{"compound": "CeAuOS", "space_group": "Cmme", "method": "ML-DFT (r2SCAN)", "electron effective mass [m_e]": 1.21}
{"compound": "TiMn2Ag4BiTe8", "space_group": "P1, triclinic", "method": "ML-r2SCAN+rVV10", "remark": "without LO-TO splitting", "highest zone-center phonon [cm-1]": 236}
{"compound": "Na2AlSn(VO4)3", "space_group": "Cc, monoclinic", "method": "ML-PBE0", "static dielectric constant": 9.7}
{"compound": "a-Al–W–Ga (52 at.% Al, 29 at.% W and 19 at.% Ga)", "method": "ML-r2SCAN with HSE06's shift", "remark": "a learned potential made the glass; this method failed a lab check", "estimated Tauc gap [eV]": 2.54}